Estimated by a model fitted to DFT

According to ML-estimated HSE06, the N interstitial neighboring the K interstitial (N_i–K_i) in 4H-SiC (remark: shallow levels aren't counted) has a (+2/+1) level relative to the valence band maximum of 0.47 eV.
At the ML-estimated HSE06 level, a Ti dopant on a Hf site neighboring a Nb dopant on a Hf site (Ti_Hf–Nb_Hf) in monoclinic HfO2 (space group P21/c, monoclinic) (remark: shallow levels aren't counted) shows a (+2/+1) level relative to the valence band maximum of 0.13 eV.
According to estimated HSE06, the Fe interstitial neighboring a Ca dopant on a Mg site (Fe_i–Ca_Mg) in periclase (MgO) (remark: shallow levels aren't counted) has a (+2/+1) level relative to the valence band maximum of 2.69 eV.
According to ML-HSE06, Sn on Si's site next to interstitial Mn in β-Si3N4 (space group P63/m) (remark: shallow levels aren't counted) has a (+3/+2) level relative to the valence band maximum of 0.09 eV.
At the ML-HSE06 level, a Ta dopant on a Zr site neighboring a Se dopant on an O site (Ta_Zr–Se_O) in m-ZrO2 (remark: shallow levels aren't counted) shows an acceptor ionization energy (0/-1) of 4.94 eV.
At the ML-HSE06 level, Cr on Ge's site next to Sr on Si's site in zinc-blende SiGe (space group F-43m) (an ordered alloy) (remark: shallow levels aren't counted) shows an acceptor ionization energy (0/-1) of 0.88 eV.
According to surrogate HSE06, a Ti interstitial neighboring a Hf dopant on a Ti site (Ti_i–Hf_Ti) in anatase TiO2 (remark: shallow levels aren't counted) has a (+4/+3) level relative to the valence band maximum of 3.07 eV.
According to estimated HSE06, the Al–vacancy pair (Va_Si–Al_Si) in diamond cubic Si (space group Fd-3m, cubic) (remark: shallow levels aren't counted) has a (+1/0) level relative to the valence band maximum of 0.21 eV.
At the surrogate HSE06 level, an O dopant on a S site neighboring a La dopant on a W site (O_S–La_W) in 2H-WS2 (space group P63/mmc, hexagonal) (remark: shallow levels aren't counted) shows a (-1/-2) level relative to the valence band maximum of 1.07 eV.
At the surrogate HSE06 level, a Si dopant on a S site neighboring a Re dopant on a Mo site (Si_S–Re_Mo) in 2H-MoS2 (space group P63/mmc, hexagonal) (remark: shallow levels aren't counted) shows an acceptor ionization energy (0/-1) of 0.89 eV.
At the ML-estimated HSE06 level, a vacancy of Hf next to interstitial Cr in HfZrO4 (space group Pc) (an ordered alloy) (remark: shallow levels aren't counted) shows an acceptor ionization energy (0/-1) of 1.91 eV.
At the surrogate HSE06 level, substitutional Se neighboring substitutional O (Se_C–O_C) in diamond (C) (remark: shallow levels aren't counted) shows an acceptor ionization energy (0/-1) of 4.15 eV.
According to ML-estimated HSE06, a Zn dopant on an Al site neighboring a Sr dopant on an Al site (Zn_Al–Sr_Al) in theta-Al2O3 (space group C2/m, monoclinic) (remark: shallow levels aren't counted) has a (+2/+1) level relative to the valence band maximum of 0.19 eV.
According to ML-predicted HSE06, Ge on Zn's site next to interstitial Li in wurtzite ZnO (space group P63mc) (remark: shallow levels aren't counted) has a (+3/+1) level relative to the valence band maximum of 1.89 eV.
At the surrogate HSE06 level, a W dopant on a Ga site neighboring a Li dopant on a Ga site (W_Ga–Li_Ga) in monoclinic Ga2O3 (remark: shallow levels aren't counted) shows a (+1/0) level relative to the valence band maximum of 2.67 eV.
At the estimated HSE06 level, a Ge dopant on an Y site neighboring a C dopant on an O site (Ge_Y–C_O) in bixbyite Y2O3 (remark: shallow levels aren't counted) shows a (+7/+5) level relative to the valence band maximum of 1.35 eV.
At the surrogate HSE06 level, a Fe dopant on a Ti site neighboring a Cu dopant on a Ti site (Fe_Ti–Cu_Ti) in antiferrodistortive SrTiO3 (remark: shallow levels aren't counted) shows a (-4/-5) level relative to the valence band maximum of 3.31 eV.
According to estimated HSE06, a Ga interstitial neighboring a Na dopant on a Ga site (Ga_i–Na_Ga) in wurtzite GaN (space group P63mc, hexagonal) (remark: shallow levels aren't counted) has a (+2/+1) level relative to the valence band maximum of 0.1 eV.
According to estimated HSE06, a Te dopant on an O site neighboring a Ga dopant on a Si site (Te_O–Ga_Si) in alpha-quartz SiO2 (remark: shallow levels aren't counted) has an acceptor ionization energy (0/-1) of 3.54 eV.
According to surrogate HSE06, Lu on La's site next to Zr on La's site in rhombohedral LaAlO3 (space group R-3c) (remark: shallow levels aren't counted) has a (+2/+1) level relative to the valence band maximum of 0.09 eV.
At the ML-predicted HSE06 level, an As dopant on an In site neighboring an Ag dopant on an In site (As_In–Ag_In) in zincblende InP (remark: shallow levels aren't counted) shows an acceptor ionization energy (0/-1) of 1.16 eV.
According to ML-HSE06, a Na dopant on a Si site neighboring a F dopant on an O site (Na_Si–F_O) in Si2N2O (space group Cmc21, orthorhombic) (remark: shallow levels aren't counted) has a (-1/-2) level relative to the valence band maximum of 2.33 eV.
At the surrogate HSE06 level, the vanadium interstitial neighboring the Li interstitial in bixbyite In2O3 (space group Ia-3, cubic) (remark: shallow levels aren't counted) shows a (+4/+3) level relative to the valence band maximum of 1.66 eV.